Estimates for ideal, clean interfaces

- LaAsTe(001) covered by PaAs2(001): surrogate r²SCAN+rVV10 (remark: this method failed a lab check: work of separation) work of interfacial separation 1.03 J m⁻²
- R-3c Al2O3(0001) on Fm-3m PbTe(111): surrogate r²SCAN+rVV10 work of interfacial separation 0.93 J m⁻²
- NaInSe2(11-20) covered by NiSi(001): surrogate r²SCAN+rVV10 (remark: this method failed a lab check: work of separation) work of interfacial separation 1.17 J m⁻²
- HoMg(110) covered by TaN(10-10) [P-62m]: surrogate r²SCAN+rVV10 work of interfacial separation 3.78 J m⁻²